ML-r2SCAN+rVV10 predicts that rhombohedral AlF3(01-12)/cubic TiC(100) has a shortest distance across of 2.24 Å.